Properties predicted by machine learning for real and hypothetical materials.

ML-r2SCAN with hybrid band edges run on amorphous Be0.5Hf0.5O0.91N0.39 on InAs (remark: a learned potential made the glass; this method failed a lab check) finished: electron barrier = 3.09 eV
ML-r2SCAN with hybrid band edges run on amorphous Sn0.8B0.2O1.38N0.35 on 4H-SiC (remark: a learned potential made the glass; this method failed a lab check) finished: electron barrier = -1.15 eV
ML-r2SCAN with hybrid band edges run on InGaAs2 covered by a-Hf0.6Ti0.4O1.45N0.36 (remark: a learned potential made the glass; this method failed a lab check) finished: electron barrier = 1.68 eV
ML-r2SCAN with hybrid band edges run on 4H-SiC covered by a-Sr0.8B0.2O1.1 (remark: a learned potential made the glass; this method failed a lab check) finished: electron barrier = -0.34 eV
ML-r2SCAN with hybrid band edges run on amorphous Sm0.7Ba0.3O1.35 on InAlAs2 (remark: a learned potential made the glass; this method failed a lab check; 4f levels left out) finished: electron barrier = 1.34 eV
ML-r2SCAN with hybrid band edges run on 4H-SiC covered by a-Dy0.8Si0.2O0.97N0.42 (remark: a learned potential made the glass; this method failed a lab check; 4f levels left out) finished: electron barrier = 0.29 eV
ML-r2SCAN with hybrid band edges run on amorphous Hf0.5Y0.5S1.5N0.17 on 4H-SiC (remark: a learned potential made the glass; this method failed a lab check) finished: electron barrier = 0.08 eV
ML-r2SCAN with hybrid band edges run on amorphous Si0.8Ba0.2O1.8 on 4H-SiC (remark: a learned potential made the glass; this method failed a lab check) finished: electron barrier = 2.33 eV
ML-r2SCAN with hybrid band edges run on GaN covered by a-Be0.9Mg0.1O (remark: a learned potential made the glass; this method failed a lab check) finished: electron barrier = 2.89 eV
ML-r2SCAN with hybrid band edges run on amorphous La0.7Si0.3O1N0.43 on 4H-SiC (remark: a learned potential made the glass; this method failed a lab check) finished: electron barrier = 0.62 eV
ML-r2SCAN with hybrid band edges, after melting in r2SCAN run on GaAs covered by a-Ta0.7Sr0.3O2.05 (remark: this method failed a lab check) finished: electron barrier = 1.60 eV
ML-r2SCAN with hybrid band edges run on ML MoS2 covered by a-Pr0.8Zr0.2O1.6 (remark: a learned potential made the glass; this method failed a lab check; 4f levels left out) finished: electron barrier = 3.53 eV